Within ML-HSE06 hybrid DFT, BaYF5 (C2/c) is found to have a predicted band gap of 9.53 eV.

Within ML-HSE06 hybrid DFT, RbLiAgO(NO₃) (Pca2₁) is found to have a predicted band gap of 2.76 eV.

Within ML-HSE06 hybrid DFT, BaZn₂CdSi₄As₈ (P3̄m1) is found to have a predicted band gap of 0.28 eV.

MgV2Sn4F14 (C2/m) was studied in ML-HSE06 hybrid DFT, where its predicted band gap equals 2.76 eV.

C₈H₉F₂AlO₄ (P1̄) was studied in ML-HSE06 hybrid DFT, where its predicted band gap equals 4.72 eV.

Cs2NaBAs2 (C2/m) was studied in ML-HSE06 hybrid DFT, where its predicted band gap equals 2.25 eV.

Hg₂CdZnSe₄ (P4̄2m) was studied in ML-GW (G0W0@r2SCAN), where its predicted band gap equals 0.76 eV.

BaSr₂Zn₆Cd₂F₂₂ (P2₁/c) was studied in ML-HSE06 hybrid DFT, where its predicted band gap equals 6.12 eV.

Within ML-HSE06 hybrid DFT, ordered KBr₀.₂I₀.₈ (C2/m) is found to have a predicted band gap of 4.96 eV.

Within ML-HSE06 hybrid DFT, InGe₃N₄ (P2₁) is found to have a predicted band gap of 1.30 eV.

Within ML-HSE06 hybrid DFT, Na₂Np₃PaAg₆Pb₄Cl₃₂ (Cm) is found to have a predicted band gap of 2.36 eV.

Al₁₆AsN₁₅ (Im3̄m) was studied in ML-HSE06 with spin-orbit coupling, where its predicted band gap equals 3.33 eV.

Within ML-G0W0 with spin-orbit coupling, CaNbSbO₆ (P3̄1c) is found to have a predicted band gap of 5.10 eV.

Si₃Ni₄GeTe₄ (R3̄) was studied in ML-HSE06 hybrid DFT, where its predicted band gap equals 0.00 eV.

Within ML-HSE06 hybrid DFT, PtH₂I₄ (P1̄) is found to have a predicted band gap of 1.90 eV.

Ba₂InGaO₅ (P6₃/mmc) was studied in ML-HSE06 hybrid DFT, where its predicted band gap equals 3.09 eV.